Approximate values from a learned model for known or invented materials (not calculations).

ML-DFT (r2SCAN) run on AgSiSbO5 (C2/c), evaluated at temperature T = 300 K finished: Wigner coherence term as a percentage of total κ_L = 15.4
ML-DFT (r2SCAN) run on SrIrCd (Pnma) finished: shear wave velocity = 1.79 km s⁻¹